Estimates, from a fitted model

# ML-estimated lattice constant a [ångströms]; ML-estimated volume per atom V₀ [Å³]; ML-estimated incompressibility [GPa]; ML-estimated Debye temperature θ_D [K]; ML-estimated enthalpy of formation [eV/atom]
GdPd2 (space group Fd-3m, No. 227), 7.70 18.4 123 230 -0.85
La3OSb5 (space group P63/mcm, No. 193), 7.09 28 65 210 -1.49
OSn2 (space group Fm-3m), 5.685 21 52 210 -0.78
Cd0.32Be0.68Se (space group P63mc, No. 186), 4.262 20 74 300 -0.83
CeCoIn6 (space group P4/mmm), 4.625 23 73 220 -0.32
La0.75C0.25Fe0.3Ni0.7O3 (space group R-3c, No. 167), 7.20 11.7 145 420 -2.43
Cd2P4SiSn (space group I-4, No. 82), 5.708 23 76 320 -0.25
Cu3SbSe0.04S3.96 (space group I-42m, No. 121), 5.394 19.7 72 300 -0.31
Cd3As0.73P1.27 (space group P42/nmc, No. 137), 8.93 24 60 210 -0.21
P6Rh7Tb4 (space group Im-3m, No. 229), 7.74 15.8 165 360 -1.21
Cs2Sn0.96In0.04I5.97 (space group Fm-3m), 11.68 44 10.6 97 -1.07
Al2CeSb2 (space group I4/mmm, No. 139), 4.372 27 60 230 -0.59
GdH2Mo2NaO9 (space group P3221, No. 154), 8.75 13.2 53 330 -2.21
BiCuMoO (space group P4/nmm, No. 129), 4.177 16.5 99 190 -0.59
AsCd3ClSe4 (space group P63mc, No. 186), 7.89 26 33.7 180 -0.59
Fe0.48Mn0.52 (space group Im-3m, No. 229), 2.989 12.1 133 440 -0.02